Estimates for ideal, clean interfaces

Compound, Method, Remark, W_sep [J/m2]
β-TeO3(10-11) covered by trirutile ZnSb2O6(100), ML-predicted r²SCAN+rVV10, -, 1.5
rhombohedral RbHoO2(10-14) covered by orthorhombic Zr2Se(100), ML-predicted r²SCAN+rVV10, this method failed a lab check: work of separation, 0.9